ZrFeZn2 (Cmcm)
functional: ML-DFT (r2SCAN)
average linear thermal expansivity at T = 300 K: 13.0 ×10⁻⁶ K⁻¹

As3Ge2Mg3P3Sn (C2)
functional: ML-r2SCAN, quasi-harmonic to first order
r2SCAN-calculated average linear thermal expansivity at T = 300 K: 5.1 ×10⁻⁶ K⁻¹